A fitted model's guesses for known or invented materials (not calculations)

With ML-r2SCAN+rVV10, we obtain for a-(Ge0.69Ti0.31)O2 (remark: a learned potential made the glass) a formation energy of -2.2 eV/atom.

Calculations on the interface of indium antimonide with Cd0.5Hg0.5Te on a (001) InAs0.1875Sb0.8125 substrate with ML-HSE06 + SOC (remark: this method failed a lab check) yield an electron barrier from the first layer into the second of -0.1 eV.

With ML-r2SCAN, we obtain for the (100) surface of tetragonal cobalt protactinium uranium oxide (Co2PaUO8) (space group I-4m2) an ionization potential of 6.1 eV.

With ML-HSE06, we obtain for a native oxygen interstitial (O_{i}) in monoclinic C14H14OSe (space group Cm) (remark: further charges may be stable) a transition level above valence band (+1/0) of 0.2 eV.